1. amorphous Si31.4B7.8O33.4N27.4: ML-r2SCAN+rVV10 (remark: a learned potential made the glass) density ρ 2.52 g/cc
2. amorphous Si23.4B9.8Y4.5Zr3.3O27.1N31.8: ML-r2SCAN+rVV10 (remark: a learned potential made the glass) density ρ 3.20 g/cc
3. amorphous indium-tellurium (29 at.% In and 71 at.% Te): ML-r2SCAN+rVV10 (remark: a learned potential made the glass) density ρ 5.73 g/cc
4. amorphous nickel-indium-silicon (57 at.% Ni, 18 at.% In and 25 at.% Si): ML-r2SCAN (remark: a learned potential made the glass) density ρ 7.65 g/cc
5. amorphous Zn55Ga20Se13Sn12 oxide: ML-r2SCAN+rVV10 (remark: a learned potential made the glass) density ρ 5.51 g/cc
6. amorphous Mo52Al31Ta17 oxide: ML-r2SCAN+rVV10 (remark: a learned potential made the glass) density ρ 4.83 g/cc
7. amorphous Ga-Si-Mg-O (cation ratio Ga:Si:Mg = 72:18:10): ML-r2SCAN+rVV10 (remark: a learned potential made the glass) density ρ 4.42 g/cc
8. amorphous lead-indium-silicon (56 at.% Pb, 14 at.% In and 30 at.% Si): ML-r2SCAN+rVV10 (remark: a learned potential made the glass) density ρ 7.27 g/cc